Crystal, Space group, Case, Functional, Remark, Formation energy in the +2 charge state with the Fermi level at the valence band maximum [eV]
Hf2N2Te, "P21/m, #11", "Hf vacancy (V_Hf), in the growth that favours it most", ML-r²SCAN with HSE06 band edges, further charges may be stable, 5.16
CaHg2Cd2Se5, "Pmm2, #25", "Se vacancy (V_Se), in the growth that favours it most", ML-r²SCAN+rVV10 with HSE06 band edges, further charges may be stable, -0.16
Bi2O3, Pccn, "Pt on Bi's site, in the growth that favours it most", ML-r²SCAN with HSE06 band edges, further charges may be stable, 0.46
WO3, "P-1, #2", "Nb at the W position (Nb_W), in the growth that favours it most", ML-r²SCAN with HSE06 band edges, further charges may be stable, -0.19
ordered MgGe0.5Si0.5As2, "I-4, #82", "Mg vacancy (V_Mg), in the growth that favours it most", ML-r²SCAN+rVV10 with HSE06 band edges, further charges may be stable, 1.99
Al2TeS2, R3m, "S on Te's site, in the growth that favours it most", ML-r²SCAN+rVV10 with HSE06 band edges, further charges may be stable, 0.76
Hf2N2S, "P63/mmc, #194", "Si at the N position (Si_N), in the growth that favours it most", ML-r²SCAN with HSE06 band edges, further charges may be stable, 2.97
SiS2, "P21/c, #14", "Co at the Si position (Co_Si), in the growth that favours it most", ML-r²SCAN+rVV10 with HSE06 band edges, further charges may be stable, 1.34
ordered Cd0.2Zn0.8Te0.8S0.2, "Imm2, #44", "Te vacancy (V_Te), in the growth that favours it most", ML-r²SCAN+rVV10 with HSE06 band edges, further charges may be stable, 0.67
Be2SnF8, Pbam, "interstitial Be, in the growth that favours it most", ML-r²SCAN with HSE06 band edges, further charges may be stable, -5.88
ScAsO4, "I41/a, #88", "O self-interstitial (O_i), in the growth that favours it most", ML-r²SCAN with HSE06 band edges, further charges may be stable, 1.51
In2Ti2O7, Fd-3m, "Cr on Ti's site, in the growth that favours it most", ML-r²SCAN with HSE06 band edges, further charges may be stable, -2.74
Mg2BeCdS4, "I-42m, #121", "Be-on-Cd antisite defect (Be_Cd), in the growth that favours it most", ML-r²SCAN with HSE06 band edges, further charges may be stable, 0.55
NaW2O5(AsO4), "P212121, #19", "Hf at the W position (Hf_W), in the growth that favours it most", ML-r²SCAN with HSE06 band edges, further charges may be stable, 0.99
ordered NaTaSe0.5S1.5, "P3m1, #156", "Na-on-Se antisite defect (Na_Se), in the growth that favours it most", ML-r²SCAN with HSE06 band edges, further charges may be stable, 2.48
GaNbO4, "C2/m, #12", "Ti at the Nb position (Ti_Nb), in the growth that favours it most", ML-r²SCAN with HSE06 band edges, further charges may be stable, -0.74
As2O3, "P21/c, #14", "O self-interstitial (O_i), in the growth that favours it most", ML-r²SCAN+rVV10 with HSE06 band edges, further charges may be stable, 0.53
Se, "P3121, #152", "Se self-interstitial (Se_i), in the growth that favours it most", ML-r²SCAN+rVV10 with HSE06 band edges, further charges may be stable, 1.05
La5O2NS4, C2/m, "Ru on N's site, in the growth that favours it most", ML-r²SCAN with HSE06 band edges, further charges may be stable, -0.42
Ga3O3(TaO4), R3m, "Fe on Ga's site, in the growth that favours it most", ML-r²SCAN with HSE06 band edges, further charges may be stable, -2.31
RaGe2O5, "Cmce, #64", "Ge vacancy (V_Ge), in the growth that favours it most", ML-r²SCAN with HSE06 band edges, further charges may be stable, 2.15
SbTlS3, "P21/c, #14", "S-on-Tl antisite defect (S_Tl), in the growth that favours it most", ML-r²SCAN+rVV10 with HSE06 band edges, further charges may be stable, 0.30
LaInGeS4, P21, "Co on Ge's site, in the growth that favours it most", ML-r²SCAN+rVV10 with HSE06 band edges, further charges may be stable, 1.37
holmium gallium garnet (Ho3Ga5O12), -, "O self-interstitial (O_i), in the growth that favours it most", ML-r²SCAN with HSE06 band edges, further charges may be stable, 1.60
TaReO6, P21/m, "N on O's site, in the growth that favours it most", ML-r²SCAN with HSE06 band edges, further charges may be stable, 0.66
ZnHg2S3, "Imm2, #44", "Zn vacancy (V_Zn), in the growth that favours it most", ML-r²SCAN+rVV10 with HSE06 band edges, further charges may be stable, 0.62
Ra3ZnSe4, "P-43m, #215", "Se-on-Zn antisite defect (Se_Zn), in the growth that favours it most", ML-r²SCAN+rVV10 with HSE06 band edges, further charges may be stable, 0.17
Mg3BeSe4, P-43m, "Ni on Mg's site, in the growth that favours it most", ML-r²SCAN+rVV10 with HSE06 band edges, further charges may be stable, 0.54
YFeO3, P63cm, "Y vacancy, in the growth that favours it most", ML-r²SCAN with HSE06 band edges, further charges may be stable, 3.68
ordered Cd0.8Zn0.2Se, "R3m, #160", "Se-on-Cd antisite defect (Se_Cd), in the growth that favours it most", ML-r²SCAN+rVV10 with HSE06 band edges, further charges may be stable, 0.96
BaGaAlTe4, "P4/nbm, #125", "Mg at the Ga position (Mg_Ga), in the growth that favours it most", ML-r²SCAN+rVV10 with HSE06 band edges, further charges may be stable, 1.40
K2LiAlP2, Cmce, "interstitial P, in the growth that favours it most", ML-r²SCAN+rVV10 with HSE06 band edges, further charges may be stable, 1.08